Predictions of a model fitted to DFT for real and hypothetical materials (not first-principles results)

ML-RPBE run on Sc5Si2Se2 [Cmce], (100) surface finished: adsorption energy of atomic nitrogen at the GGA-RPBE level = -1.5 eV
an ML model of the study of adsorption in HSE06 (starting from r2SCAN's structures) run on tetragonal V5Fe3B2Sb4 [I4/mcm, No. 140], (112) face finished: F adsorption energy (HSE06) = -1.5 eV
an ML model of the study of adsorption in HSE06+D4 (starting from r2SCAN's structures) run on orthorhombic Sr3ZnGa [Cmcm, No. 63], (111) face finished: E_ads of OH (HSE06+D4) = -2.2 eV
ML-DFT-r2SCAN run on trigonal La2Au6In [P-3m1, No. 164], (10-10) face finished: r²SCAN ΔE_ads(H) = -0.2 eV
ML-RPBE run on rhombohedral Co5Si9P [R3m, No. 160], (0001) face finished: adsorption energy of atomic oxygen at the GGA-RPBE level = 0.1 eV
an ML model of the study of adsorption in HSE06 (starting from r2SCAN's structures) run on tetragonal Ta2NbHg [P4/nmm, No. 129], (001) face finished: H adsorption energy (HSE06) = 0.3 eV
ML-RPBE run on BN [P3m1], (11-20) surface finished: adsorption energy of atomic hydrogen at the GGA-RPBE level = 0.5 eV
ML-BEEF-vdW, on RPBE's structures run on hexagonal Hf4GaAsN2 [P-6m2, No. 187], (30-31) face finished: BEEF-vdW adsorption energy of CO = -1.8 eV
an ML model of the study of adsorption in HSE06 (starting from r2SCAN's structures) run on orthorhombic ZnMgGeO4 [Pnma, No. 62], (201) face finished: OH adsorption energy (HSE06) = 1.4 eV
an ML model of the study of adsorption in HSE06+D4 (starting from r2SCAN+rVV10's structures) run on Ni2Zn3Ge [Fd-3m], (100) surface finished: energy of adsorption of oxygen from D4-corrected HSE06 = 0.3 eV
ML-BEEF-vdW, on RPBE's structures run on LaNiPt2 [R-3m], (20-25) surface finished: H adsorption energy (BEEF-vdW) = -0.7 eV
ML-RPBE run on Th2Ag17 [Cmce], (021) surface finished: adsorption energy of atomic nitrogen at the GGA-RPBE level = -1.0 eV
an ML model of the study of adsorption in HSE06 (starting from r2SCAN's structures) run on monoclinic Ba6Au3Bi [P21/m, No. 11], (101) face finished: CO adsorption energy (HSE06) = -1.0 eV
an ML model of the study of adsorption in HSE06+D4 (starting from r2SCAN+rVV10's structures) run on hexagonal WCu3As4 [P63/mmc, No. 194], (10-10) face finished: energy of adsorption of sulfur from D4-corrected HSE06 = -0.6 eV
an ML model of the study of adsorption in HSE06 (starting from r2SCAN's structures) run on cubic CaMn6O8 [Fm-3m, No. 225], (111) face finished: H adsorption energy (HSE06) = -0.9 eV
ML-RPBE run on tetragonal Mg2AlCr7Ni7Bi7 [P4/nmm, No. 129], (101) face finished: *H2O adsorption energy ΔE from RPBE = -0.5 eV
ML-RPBE run on Pr4CuSb8Pd3 [P4/nmm], (001) surface finished: *CH3 adsorption energy ΔE from RPBE = 0.8 eV
ML-DFT-r2SCAN run on monoclinic MnSiGeP3 [C2/m, No. 12], (31-1) face finished: ΔE_CO* (r2SCAN) = -0.8 eV
an ML model of the study of adsorption in HSE06 (starting from r2SCAN+rVV10's structures) run on La2RuGa2 [C2/m], (710) surface finished: S adsorption energy (HSE06) = -2.9 eV
an ML model of the study of adsorption in HSE06+D4 (starting from r2SCAN's structures) run on HfZn2In [P4/mmm], (111) surface finished: E_ads of CO (HSE06+D4) = -2.1 eV
ML-RPBE run on monoclinic Mg2Ti3Si4 [P21/c, No. 14], (001) face finished: *CO adsorption energy ΔE from RPBE = -1.3 eV
an ML model of the study of adsorption in HSE06+D4 (starting from r2SCAN+rVV10's structures) run on orthorhombic Ag2Te2Se5 [Ima2, No. 46], (210) face finished: E_ads of CO (HSE06+D4) = -0.3 eV
ML-DFT-r2SCAN run on V4CrCo [P4/mmm], (115) surface finished: ΔE_H2O* (r2SCAN) = -0.8 eV
an ML model of the study of adsorption in HSE06 (starting from r2SCAN's structures) run on orthorhombic Sc4HfZr3 [Pmn21, No. 31], (010) face finished: OH adsorption energy (HSE06) = -2.6 eV
ML-DFT-r2SCAN run on monoclinic Ru2GaB [P21, No. 4], (100) face finished: r²SCAN ΔE_ads(H) = -0.4 eV
an ML model of the study of adsorption in HSE06 (starting from r2SCAN's structures) run on monoclinic Tl2Ag2GeTe4 [P2/c, No. 13], (001) face finished: H adsorption energy (HSE06) = 0.7 eV
ML-RPBE run on tetragonal NiSnAu2 [I-4, No. 82], (102) face finished: adsorption energy of atomic hydrogen at the GGA-RPBE level = -0.1 eV
ML-RPBE run on tetragonal V4Fe5 [I4/mmm, No. 139], (110) face finished: adsorption energy of atomic oxygen at the GGA-RPBE level = -2.0 eV
ML-RPBE run on monoclinic Cu5Ge2S7 [C2, No. 5], (112) face finished: *OH adsorption energy ΔE from RPBE = 0.4 eV
an ML model of the study of adsorption in HSE06+D4 (starting from r2SCAN's structures) run on orthorhombic NbCuAl [Amm2, No. 38], (010) face finished: energy of adsorption of fluorine from D4-corrected HSE06 = -2.0 eV
ML-DFT-r2SCAN run on Zr3Y2Si3 [P63/mcm], (10-11) surface finished: r²SCAN ΔE_ads(F) = -3.3 eV
ML-DFT-r2SCAN run on tetragonal WAl3Si2 [P4/mmm, No. 123], (211) face finished: r²SCAN ΔE_ads(S) = -2.1 eV